rhombohedral MgTiO3 (magnesium titanate) (space group R-3c)
functional: ML-r2SCANh
static dielectric constant κ: 68

monoclinic RbCuCrF6 (space group C2)
functional: ML-r2SCAN+U and HSE06
static dielectric constant κ: 5.83

FrRb3Cl4O16 (space group P21/m)
functional: ML-HSE06
static dielectric constant κ: 5.83

triclinic Sr4La2Bi2Mg3CaTa4O24 (space group P-1)
functional: ML-r2SCAN, with HSE06's ε∞
static dielectric constant κ: 40.1

huntite-type GAB
functional: ML-r²SCAN
static dielectric constant κ: 10.5

rhombohedral MgIn2HfO6 (space group R3)
functional: ML-r²SCAN
static dielectric constant κ: 13.7

PbSbO2I (space group Cmcm)
functional: ML-r²SCAN
static dielectric constant κ: 31.3

hexagonal La4Ga2IrPtO12 (space group P63/m)
functional: ML-r2SCAN+U and HSE06
static dielectric constant κ: 20.8

cubic Cs2TlRhF6 (space group Fm-3m)
functional: ML-r²SCAN
static dielectric constant κ: 9.6

monoclinic Mg3MoN4 (space group C2/m)
functional: ML-r²SCAN
static dielectric constant κ: 12.1

monoclinic ZrBaF6 (space group P2/c)
functional: ML-r2SCAN and r2SCAN+rVV10
static dielectric constant κ: 9.8

norsethite barium magnesium carbonate (space group R-3m)
functional: ML-r²SCAN
static dielectric constant κ: 9.8

orthorhombic Ni2GaO2N (space group Cmc21)
functional: ML-r2SCANh
static dielectric constant κ: 9.0

trigonal K2TcF6 (potassium hexafluorotechnetate(IV)) (space group P-3m1)
functional: ML-r2SCAN and HSE06
static dielectric constant κ: 6.7

orthorhombic LuGaO3 (space group Imma)
functional: ML-r²SCAN
static dielectric constant κ: 28.3

orthorhombic K2MgTe2 (space group Cmc21)
functional: ML-r2SCAN+rVV10
static dielectric constant κ: 7.6

orthorhombic Sr18NiTi6B2O36 (space group Fmmm)
functional: ML-r²SCAN
static dielectric constant κ: 33.7

PbHf24Ge7O64 (space group P-42m)
functional: ML-r²SCAN
static dielectric constant κ: 25.7

RbPrGeSe4 (space group P21)
functional: ML-r2SCAN and r2SCAN+rVV10
static dielectric constant κ: 9.9

tetragonal BaLi2GeS4 (space group I-42m)
functional: ML-HSE06
static dielectric constant κ: 8.9

trigonal Be35AuO36 (space group P3m1)
functional: ML-r²SCAN
static dielectric constant κ: 8.3

monoclinic KNa2AuO2 (space group P21)
functional: ML-r2SCAN, with HSE06's ε∞
static dielectric constant κ: 7.7

tetragonal CuInSiTe4 (space group I-4)
functional: ML-r2SCAN and r2SCAN+rVV10
static dielectric constant κ: 12.0

hexagonal CaMg2Al6Te12 (space group P-6)
functional: ML-HSE06
static dielectric constant κ: 10.1

orthorhombic LaBiO3 (space group Pnma)
functional: ML-r2SCAN+U and HSE06
static dielectric constant κ: 27.0

SnHg6B3Au3SeS13 (space group P1)
functional: ML-r²SCAN
static dielectric constant κ: 16.8

RhP2 (space group P21/c)
functional: ML-r²SCAN
static dielectric constant κ: 25.3

tetragonal Hf2TiO6 (space group P42/mnm)
functional: ML-r2SCANh
static dielectric constant κ: 45.4

Rb4GeSe4 (space group P-43n)
functional: ML-r2SCAN+rVV10
static dielectric constant κ: 6.6

cubic SrNi6W3O13 (space group Fm-3m)
functional: ML-PBEsol
static dielectric constant κ: 17.5

tetragonal Ba2AgNbO6 (space group I4/m)
functional: ML-r²SCAN
static dielectric constant κ: 46.3

tetragonal Ti2MgPdSb2 (space group I-42d)
functional: ML-r²SCAN
static dielectric constant κ: 28.2